# Neural-network predictions for materials that may not exist

ML-r2SCAN run on amorphous B79Hf11Si10 oxide (remark: a learned potential made the glass) finished: static dielectric constant = 4.63
ML-r2SCAN run on non-crystalline ZrO2–TeO2–GeO2–HfO2 (33 mol% ZrO2, 30 mol% TeO2, 30 mol% GeO2, 7 mol% HfO2) (remark: a learned potential made the glass) finished: static dielectric constant = 14.7